# ML estimates for known or invented materials (not simulated directly)

[an ML model of a dielectric-dependent hybrid + SOC] NaTaO3/BiGaO3 heterojunction, coherently strained to (001)-oriented CaTiO3 (remark: this method failed a lab check): valence band offset of NaTaO3 with respect to BiGaO3 = -1.42 eV
[an ML model of a dielectric-dependent hybrid + SOC] LaYO3/BiGaxSc1−xO3 (x = 0.25) heterojunction, coherently strained to (001)-oriented NaTaO3 (remark: this method failed a lab check): valence band offset of LaYO3 with respect to BiGa0.25Sc0.75O3 = -0.92 eV
[an ML model of a dielectric-dependent hybrid + SOC] K0.5Ag0.5Nb0.75Sb0.25O3/KTaO3 heterojunction, coherently strained to (001)-oriented KNbO3 (remark: this method failed a lab check): valence band offset of K0.5Ag0.5Nb0.75Sb0.25O3 with respect to KTaO3 = 0.23 eV
[an ML model of a dielectric-dependent hybrid + SOC] SrxPb1−xSnO3 (x = 0.5)/BaZrxSn1−xO3 (x = 0.75) heterojunction, coherently strained to (001)-oriented Ba0.5Pb0.5TiO3 (remark: this method failed a lab check): valence band offset of Sr0.5Pb0.5SnO3 with respect to BaZr0.75Sn0.25O3 = 0.95 eV
[an ML model of a dielectric-dependent hybrid + SOC] AgTaxNb1−xO3 (x = 0.25)/Ba0.5Ca0.5Zr0.25Hf0.75O3 heterojunction, coherently strained to (001)-oriented SrTiO3 (remark: this method failed a lab check): valence band offset of AgTa0.25Nb0.75O3 with respect to Ba0.5Ca0.5Zr0.25Hf0.75O3 = 1.15 eV
[an ML model of a dielectric-dependent hybrid + SOC] β-Al0.5In0.5GaO3/β-Al1.5In0.25Ga0.25O3 on β-AlIn0.5Ga0.5O3(010) (remark: this method failed a lab check): valence band offset of β-Al0.5In0.5GaO3 with respect to β-Al1.5In0.25Ga0.25O3 = 0.39 eV
[an ML model of a dielectric-dependent hybrid + SOC] SrxCa1−xSnO3 (x = 0.5)/SrxPb1−xTiO3 (x = 0.5) heterojunction, coherently strained to (001)-oriented SrTiO3 (remark: this method failed a lab check): valence band offset of Sr0.5Ca0.5SnO3 with respect to Sr0.5Pb0.5TiO3 = -1.87 eV
[an ML model of a dielectric-dependent hybrid + SOC] BaxSr1−xTiO3 (x = 0.5)/PbZrO3 heterojunction, coherently strained to (001)-oriented PbSnO3 (remark: this method failed a lab check): valence band offset of Ba0.5Sr0.5TiO3 with respect to PbZrO3 = -0.48 eV
[an ML model of a dielectric-dependent hybrid + SOC] SrTiO3/SrSnO3 heterojunction, coherently strained to (001)-oriented SrSnO3 (remark: this method failed a lab check): valence band offset of SrTiO3 with respect to SrSnO3 = 1.03 eV
[an ML model of a dielectric-dependent hybrid + SOC] YInO3/KTaxNb1−xO3 (x = 0.5) heterojunction, coherently strained to (001)-oriented SrZr0.75Sn0.25O3 (remark: this method failed a lab check): valence band offset of YInO3 with respect to KTa0.5Nb0.5O3 = -0.15 eV
[an ML model of a dielectric-dependent hybrid + SOC] Ba0.5Pb0.5Zr0.5Hf0.5O3/PbHfO3 heterojunction, coherently strained to (001)-oriented KTaO3 (remark: this method failed a lab check): valence band offset of Ba0.5Pb0.5Zr0.5Hf0.5O3 with respect to PbHfO3 = -0.14 eV
[an ML model of a dielectric-dependent hybrid + SOC] KNbO3/LaAl0.75Y0.25O3 on KTaO3(001) (remark: this method failed a lab check): valence band offset of KNbO3 with respect to LaAl0.75Y0.25O3 = 0.08 eV